Estimates, from a fitted model

# ML-estimated fundamental band gap [eV]; ML-estimated formation enthalpy [eV/atom]; ML-estimated static dielectric constant
LiIn(BrO3)4: 4.89, -0.40, 8.7
Cd0.98Y0.02O: 2.60, -1.38, 18.7
Ba4Bi3Se8Br: 1.03, -1.38, 39.3
CaPdO3: 1.43, -1.70, 14.6
Ba0.92Zn0.08Te2 [I4/mcm]: 1.12, -1.30, 12.1
K2Cd(SiTe3)2: 1.78, -0.58, 10.0
Li0.21Na0.79AsSe2: 1.70, -0.61, 16.6
SrYClO2: 5.61, -3.44, 12.6